Tl(0001)/SnO<sub>2</sub>(101) stack by ML-r2SCAN+rVV10 with HSE06 band edges → electron Schottky barrier -0.25 eV
In(101)/Ti-ended PbTiO<sub>3</sub>(100) stack by ML-r2SCAN+rVV10 with HSE06 band edges → electron Schottky barrier 0.61 eV
Ru(0001)/LaOCl(001) stack by ML-r2SCAN+rVV10 with HSE06 band edges → electron Schottky barrier 1.78 eV
Zn(0001) on NaCl(001) (rock salt structure) by ML-r2SCAN+rVV10 with HSE06 band edges → electron Schottky barrier 3.07 eV
Rh(111) on BaWO4(001) (scheelite structure) by ML-r2SCAN+rVV10 with HSE06 band edges → electron Schottky barrier 2.36 eV
CuAu(101)/YAlO<sub>3</sub>(010) stack by ML-r2SCAN+rVV10 with HSE06 band edges → electron Schottky barrier 4.32 eV
Mo(110) on BeO(10−10) (wurtzite structure) by ML-r2SCAN+rVV10 with HSE06 band edges → electron Schottky barrier 5.09 eV
Cd(0001) on Sr-ended SrZrO3(010) (orthorhombic perovskite structure) by ML-r2SCAN+rVV10 with HSE06 band edges → electron Schottky barrier 2.11 eV
CoAl(110)/BaWO<sub>4</sub>(001) stack by ML-r2SCAN+rVV10 with HSE06 band edges → electron Schottky barrier 1.90 eV
Rh(111)/SrF<sub>2</sub>(110) stack by ML-r2SCAN+rVV10 with HSE06 band edges → electron Schottky barrier 4.37 eV
Au(001)/BaO(001) stack by ML-r2SCAN+rVV10 with HSE06 band edges → electron Schottky barrier 2.30 eV
AgMg(110)/SnO<sub>2</sub>(110) stack by ML-r2SCAN+rVV10 with HSE06 band edges → electron Schottky barrier -0.43 eV
Pd(111)/YVO<sub>4</sub>(110) stack by ML-r2SCAN+rVV10 with HSE06 band edges → electron Schottky barrier 0.76 eV
Cr(110)/SrO(110) stack by ML-r2SCAN+rVV10 with HSE06 band edges → electron Schottky barrier 0.90 eV
Cd(0001) on MgGa2O4(001) (spinel structure) by ML-r2SCAN+rVV10 with HSE06 band edges → electron Schottky barrier 1.22 eV
CuPd(110)/Sn-ended SrSnO<sub>3</sub>(010) stack by ML-r2SCAN+rVV10 with HSE06 band edges → electron Schottky barrier 1.27 eV